* cubic SnV2O7 in No. 205, In_V center: ML-r2SCAN, against HSE06's band edges deepest defect level measured from the nearest band edge 1.8 eV
* monoclinic SrScGaSiO6 in No. 14, Hf_Sc center: ML-r2SCAN, against HSE06's band edges deepest defect level measured from the nearest band edge 1.0 eV
* orthorhombic ordered Sn0.5Ge0.5O2 in No. 65, P_Ge center: ML-r2SCAN, against HSE06's band edges deepest defect level measured from the nearest band edge 0.27 eV
* orthorhombic silver orthothiophosphate in No. 31, Au_i center: ML-r2SCAN, against HSE06's band edges deepest defect level measured from the nearest band edge 0.7 eV
* CeHf3O8 in P1, Sr on Ce's site: ML-r2SCAN, against HSE06's band edges deepest defect level measured from the nearest band edge 1.1 eV
* tetragonal plumbous fluoride in No. 139, O_F center: ML-r2SCAN, against HSE06's band edges deepest defect level measured from the nearest band edge 1.6 eV
* monoclinic As2Se2S in No. 12, Zn_i center: ML-r2SCAN+rVV10, against HSE06's band edges deepest defect level measured from the nearest band edge 0.40 eV
* ZnAlNS in R3m, Ni on Al's site: ML-r2SCAN, against HSE06's band edges deepest defect level measured from the nearest band edge 1.5 eV
* tetragonal BeCdGe2As4 in No. 82, Si_i center: ML-r2SCAN, against HSE06's band edges deepest defect level measured from the nearest band edge 0.40 eV
* tetragonal BaCa3Sc4O10 in No. 96, Sr_Sc center: ML-r2SCAN, against HSE06's band edges deepest defect level measured from the nearest band edge 1.0 eV
* Ba8AgBi5 in I-4, Pd on Ag's site: ML-r2SCAN+rVV10, against HSE06's band edges deepest defect level measured from the nearest band edge 0.35 eV
* TiSn7O16 in Immm, Tc on Sn's site: ML-r2SCAN, against HSE06's band edges deepest defect level measured from the nearest band edge 1.4 eV
* SiSeS in P21/c, interstitial Na: ML-r2SCAN+rVV10, against HSE06's band edges deepest defect level measured from the nearest band edge 0.9 eV
* rhombohedral scandium sesquioxide in No. 167, Au_i center: ML-r2SCAN, against HSE06's band edges deepest defect level measured from the nearest band edge 2.2 eV
* Ba2ErAmO6 in C2/m, Zn on Er's site: ML-r2SCAN, against HSE06's band edges (remark: 4f levels left out) deepest defect level measured from the nearest band edge 0.8 eV
* monoclinic Br2CdSiTe2S2 in No. 5, V_S center: ML-r2SCAN, against HSE06's band edges deepest defect level measured from the nearest band edge 0.7 eV
* rhombohedral KAlSi3CS6 in No. 160, B_C center: ML-r2SCAN+rVV10, against HSE06's band edges deepest defect level measured from the nearest band edge 0.7 eV
* rhombohedral Al7AsP6 in No. 160, La_i center: ML-r2SCAN, against HSE06's band edges deepest defect level measured from the nearest band edge 0.6 eV
* orthorhombic LiAgGaAlS4 in No. 17, P_S center: ML-r2SCAN+rVV10, against HSE06's band edges deepest defect level measured from the nearest band edge 1.5 eV
* ScGa3N4 in Cm, interstitial Pd: ML-r2SCAN, against HSE06's band edges deepest defect level measured from the nearest band edge 1.2 eV
* rhombohedral Ba3La4O9 in No. 146, Ge_i center: ML-r2SCAN, against HSE06's band edges deepest defect level measured from the nearest band edge 1.7 eV
* orthorhombic VP4O12 in No. 38, In_P center: ML-r2SCAN+rVV10, against HSE06's band edges deepest defect level measured from the nearest band edge 1.5 eV
* AgGaTeS in Cc, Cd on Ga's site: ML-r2SCAN+rVV10, against HSE06's band edges deepest defect level measured from the nearest band edge 0.21 eV
* tetragonal Ra2TiO4 in No. 139, La_Ra center: ML-r2SCAN, against HSE06's band edges deepest defect level measured from the nearest band edge 0.35 eV
* Mg3HgTe4 in P-43m, Ag on Mg's site: ML-r2SCAN+rVV10, against HSE06's band edges deepest defect level measured from the nearest band edge 0.6 eV
* Sc2S3 in C2/m, interstitial P: ML-r2SCAN+rVV10, against HSE06's band edges deepest defect level measured from the nearest band edge 0.8 eV
* orthorhombic BC2N in No. 25, P_i center: ML-r2SCAN+rVV10, against HSE06's band edges deepest defect level measured from the nearest band edge 1.4 eV
* monoclinic dizinc titanate in No. 13, V_O center: ML-r2SCAN, against HSE06's band edges deepest defect level measured from the nearest band edge 1.3 eV
* Li2BaSnS4 in I-42m, interstitial Co: ML-r2SCAN, against HSE06's band edges deepest defect level measured from the nearest band edge 1.4 eV
* orthorhombic PrTeI in No. 59, Cl_i center: ML-r2SCAN+rVV10, against HSE06's band edges (remark: 4f levels left out) deepest defect level measured from the nearest band edge 0.7 eV
* MgGeO3 in Cmcm, interstitial Ni: ML-r2SCAN, against HSE06's band edges deepest defect level measured from the nearest band edge 1.9 eV
* Ga2O3 in C2/m, Tc on Ga's site: ML-r2SCAN, against HSE06's band edges deepest defect level measured from the nearest band edge 1.7 eV